Machine-learning estimates.

| Formula | Theory | Remark | Separation energy per unit area [J m⁻²] |
|---|---|---|---|
| bilayer HfTeS | ML-r2SCAN+rVV10 | this method failed a lab check | 0.28 |